{"compound": "Si0.56La0.41Y0.03Ox glass", "method": "ML-r2SCAN+rVV10", "remark": "a learned potential made the glass", "Young's modulus [GPa]": 76}
{"compound": "Ge3Sb2O9", "space_group": "P63/m", "system": "(10-12) surface", "method": "ML-r²SCAN", "ionization energy [eV]": 6.42}
{"compound": "InAs0.9375Sb0.0625/Al0.375Ga0.625Sb on InAs(001)", "method": "ML-HSE06 with spin–orbit coupling", "remark": "this method failed a lab check", "electron barrier from the first layer into the second [eV]": 1.25}
{"compound": "Au2Pd10Ni4TiHf", "space_group": "P4mm", "method": "ML-r2SCAN, quasi-harmonic to first order", "mean linear thermal expansion at 300 K by r2SCAN [10⁻⁶/K]": 12.3}
{"compound": "IrMg2B2", "space_group": "P4/mbm", "method": "ML-r²SCAN", "bulk modulus [GPa]": 152}
{"compound": "GaScHf4N2", "space_group": "P1", "system": "(122) surface", "method": "ML-r²SCAN", "surface energy [J/m2]": 1.91}
{"compound": "V2AgAl", "space_group": "I4/mmm", "system": "(116) surface", "method": "ML-RPBE", "adsorption energy of O by RPBE [eV]": -1.93}
{"compound": "Rh4Co7Zn3Hf3Nd", "space_group": "P-6m2", "system": "(10-12) surface", "method": "ML-RPBE", "adsorption energy of H by RPBE [eV]": -0.61}
{"compound": "Cd2PI", "space_group": "I-42d", "method": "ML-HSE06", "predicted band gap [eV]": 1.98}
{"compound": "P63/mmc MoSe2(0001) on P63mc CdSe(11-20), fit 4", "method": "ML-r2SCAN+rVV10", "remark": "this method failed a lab check", "work of separation [J/m²]": 0.25}
{"compound": "Co–Zr–B glass (55 at.% Co, 28 at.% Zr and 17 at.% B)", "method": "ML-r²SCAN", "remark": "a learned potential made the glass", "density [g/cm³]": 7.66}
{"compound": "SrCuScSe2S", "space_group": "Cmcm", "system": "C on S's site", "method": "ML-HSE06", "remark": "further charges may be stable", "transition level above valence band (0/-1) [eV]": 0.37}